At the ML-r2SCAN+rVV10 level, Mg6RaSiS9 [#1] shows a hole DOS effective mass of 3.22 m₀. At the ML-HSE06+SOC level, the InxGa1−xN (x = 0.3125)/AlxGa1−xN (x = 0.1875) heterojunction on GaN(0001) shows an estimated band gap Eg of In0.3125Ga0.6875N of 1.98 eV. According to ML-r2SCAN, NbYbSr2O6 [#225] has a net magnetization of 0.040 μ_B/atom. According to ML-r2SCAN+rVV10 shifted to the HSE06 gap, EuCl2 [#164] has an Abbe number of 19.6. According to ML-r2SCAN, AlInCu2Pd2Ti2 [#115] has a ΘD of 328 K. At the ML-r2SCAN+rVV10 level, Mg5SrSb4 [#164] (T/K = 300) shows a 100 × κC/(κP + κC) of 11.4. According to ML-r2SCAN, Mn2AgK3At9 [#164] has a magnon band width of 42 meV. At the ML-r2SCAN+U level, PdSrZnO4 [#74] shows a vibrational Helmholtz energy A_vib at 200 K of 49.2 meV per atom.